# Properties predicted by machine learning for possibly hypothetical materials (not first-principles results)

Compound  Symmetry  Theory  Remark  Result
Pd$_2$NiMgO$_6$  No. 3  ML-r²SCAN+U  -  enthalpy of formation -1.20 eV/atom
amorphous Al56Ge24Si20 oxide  -  ML-r²SCAN with HSE06's shift  a learned potential made the glass; this method failed a lab check  estimated Tauc-plot optical bandgap 4.98 eV